P63/mmc Ta2AlC(0001) on Pmmn Ag3Sn(001) by ML-r2SCAN+rVV10 → shortest distance across 2.79 Å
film of α2-Ti3Al(0001) on kesterite Cu2ZnSnS4(001), lattice match 2 by ML-r2SCAN+rVV10 → shortest distance across 2.35 Å
film of cubic Li2Se(111) on orthorhombic ZnGeN2(010) by ML-r2SCAN+rVV10 → shortest distance across 1.92 Å
film of tetragonal Ta5Si3(101) on rhombohedral KNdS2(10-14) by ML-r2SCAN+rVV10 → shortest distance across 2.45 Å